Within ML-DFT-r2SCAN, the Zn–Hg exchange defect in Zn<sub>2</sub>HgGeSe<sub>4</sub> in Pmmm (charge: 0) is found to have a total energy change on exchanging the positions of two nearby atoms of 0.01 eV. Within ML-DFT-r2SCAN, the As–Nb exchange defect in Nb<sub>4</sub>As<sub>3</sub> in C2/m (charge: 0) is found to have a total energy change on exchanging the positions of two nearby atoms of 4.90 eV. Within ML-r²SCAN+rVV10, the S–Ag exchange defect in Ag<sub>3</sub>SbS<sub>4</sub> in Pmn2<sub>1</sub> (charge: 0) is found to have a total energy change on exchanging the positions of two nearby atoms of 2.11 eV. The Co–Fe exchange defect in Fe<sub>5</sub>Co<sub>4</sub> in I4/mmm (charge: 0) was studied in ML-DFT-r2SCAN, where its total energy change on exchanging the positions of two nearby atoms equals 0.11 eV. The Ga–Te exchange defect in InGa<sub>2</sub>Te<sub>3</sub> in C2/m (charge: 0) was studied in ML-r²SCAN+rVV10, where its total energy change on exchanging the positions of two nearby atoms equals 2.43 eV. Rh and P on each other's sites in Rh3P in I-4 (charge: 0) was studied in ML-DFT-r2SCAN, where its total energy change on exchanging the positions of two nearby atoms equals 2.38 eV. Within ML-DFT-r2SCAN, the Pt–Nb exchange defect in NbV<sub>2</sub>Pt in R-3 (charge: 0) is found to have a total energy change on exchanging the positions of two nearby atoms of 0.78 eV. Within ML-DFT-r2SCAN, the Mn–O exchange defect in Mg<sub>4</sub>MnO<sub>5</sub> in P2/c (charge: 0) is found to have a total energy change on exchanging the positions of two nearby atoms of 9.99 eV. Zn and B on each other's sites in ZnBeBPN4 in I-4 (charge: 0) was studied in ML-DFT-r2SCAN, where its total energy change on exchanging the positions of two nearby atoms equals 2.05 eV. The In–Ca exchange defect in Ca<sub>6</sub>InGa<sub>3</sub>Te<sub>12</sub> in P-1 (charge: 0) was studied in ML-r²SCAN+rVV10, where its total energy change on exchanging the positions of two nearby atoms equals 0.90 eV. Within ML-DFT-r2SCAN, the Ge–Nb exchange defect in Nb<sub>21</sub>Ge<sub>2</sub>B<sub>6</sub> in Fm-3m (charge: 0) is found to have a total energy change on exchanging the positions of two nearby atoms of 0.96 eV. The B–Hf exchange defect in MgHf<sub>3</sub>B<sub>8</sub> in P6/mmm (charge: 0) was studied in ML-DFT-r2SCAN, where its total energy change on exchanging the positions of two nearby atoms equals 10.33 eV. Within ML-DFT-r2SCAN, Pt and V on each other's sites in V3Pt in Pm-3n (charge: 0) is found to have a total energy change on exchanging the positions of two nearby atoms of 0.88 eV. Within ML-r²SCAN+rVV10, the Cd–Mg exchange defect in MgCd<sub>4</sub>Se<sub>5</sub> in R3m (charge: 0) is found to have a total energy change on exchanging the positions of two nearby atoms of -0.07 eV. Within ML-r²SCAN+rVV10, the Ge–Bi exchange defect in Bi<sub>2</sub>GeSe<sub>5</sub> in P2<sub>1</sub>/c (charge: 0) is found to have a total energy change on exchanging the positions of two nearby atoms of 1.52 eV. The Zn–Te exchange defect in Zn<sub>5</sub>Te<sub>3</sub>S<sub>2</sub> in I-4m2 (charge: 0) was studied in ML-DFT-r2SCAN, where its total energy change on exchanging the positions of two nearby atoms equals 4.80 eV.